At the ML-r2SCAN level, Zr3Mn3Zn3SiRh [I4/mmm] shows a spin polarization ratio at the Fermi energy (absolute value) of 0.7 %.